crystal	theory	valence band offset Ev(CoAl2O4) − Ev(Si) [eV]
Fd-3m CoAl2O4(111) on Fd-3m Si(110), fit 3	ML-r2SCAN+rVV10 with HSE06 band edges	-2.02